Neither calculated nor measured, every value below is a machine-learned model's estimate of what the named method would find. Some random noise has been added.

For the pair binding energy (neutral charge states, negative if unbound) of the 1NN complex of Li substituting for Ge with the Zn_Ge substitutional defect in SiGe (F-43m), estimated HSE06 yields 0.80 eV.
The estimated HSE06 stepwise interstitial binding energy for Si containing the Hf_i defect attached to a vacancy with four Se on neighbouring lattice sites (remark: all defects neutral) is about 1.2 eV.
Applied to the interface between Pt(111) and baddeleyite-type ZrO2(001) containing Al impurities at 6.5e14 cm⁻² (remark: this method failed a lab check: a work of adhesion's change between two substrates), estimated r2SCAN+rVV10 gives the work of adhesion (energy per area to part the interface into relaxed surfaces, leaving the impurity where the energy is lower) as about 2.22 J/m².
Checked the estimated HSE06 defect-defect binding energy for a complex of the Re_Si substitutional defect and Cl on a host lattice site at nearest-neighbour separation in Si (remark: all defects neutral) and got 2.3 eV.
Property: work of separation (relaxed, with the impurity staying on whichever surface gives the lower energy); system: the Ta(110)/δ-MoN-type MoN(10-10) interface after the addition of C at an areal density of 6.2 nm^-2 (remark: this method has passed no lab check, and failed one on pairs that react); estimated r2SCAN+rVV10 value: 2.8 J/m².
Evaluating the neutral-pair binding energy for the Si_Ce substitutional defect and substitutional Si on the O site on neighbouring sites in CeO2 (Fm-3m) with estimated HSE06 gives 5.32 eV.
In the estimated r2SCAN description of Pb(001) on TiO2-ended cubic perovskite-type SrTiO3(001) with 6.6 Cl atoms per square nanometre trapped beneath the film (remark: not checked against measurements), the work of separation (relaxed separated slabs minus the joined interface, per unit area, with the impurity on its preferred side) is 0.6 J/m2.
In estimated r2SCAN, the relaxed work of separation (cost per unit area of detaching the film, with the impurity on the more favourable face) associated with TiO2(100) (rutile structure) covered first with 2.5 C atoms per square nanometre and then with Ir(001) (remark: not checked against measurements) is about 0.1 J/m².
The estimated r2SCAN result for the minimum segregation energy (interface minus semiconductor interior, at the most favourable site) of amorphous Sc0.8Y0.2O1.5 on Si(001) with interstitial F at the interface (remark: an idealized interface; a learned potential made the glass) is -3.19 eV.
The estimated HSE06 value of the neutral-pair binding energy (positive when the pair is more stable than its separate neutral parts) for Co at an interstitial site with an interstitial Mo atom as its nearest neighbour in bulk 2H-MoS2 is about 0.8 eV.
For the Mo(110)/Pd-ended PdCoO2(0001) (delafossite structure) interface with Zr at 4.4 atoms per nm² (remark: not checked against measurements), the relaxed work of adhesion at the estimated r2SCAN level of theory is about 2.3 J/m².
Estimated HSE06 puts the interstitial binding energy (relative to the existing neutral cluster and a distant neutral interstitial, positive if bound) for a vacancy with one Si on neighbouring lattice sites in germanium with one Mn atom in an interstitial position attached at 4.3 eV.
For the ScGe/Si(110) interface with substitutional S on the Si site (remark: an idealized interface), the interfacial segregation energy (energy at the preferred interface site, taking the semiconductor interior as zero) at the estimated r2SCAN level of theory is -3.5 eV.
The estimated HSE06 number for the binding energy (cost of moving the two defects far apart, all species neutral) of B substituting for Si with the Ag interstitial as its nearest neighbour in SiC (P63mc) is 5.00 eV.
Modelling Ti occupying one Si site with Mn at a site normally held by Si as its nearest neighbour in silicon with estimated HSE06, one finds that the association energy (energy released on pairing, with all species neutral) is 1.35 eV.
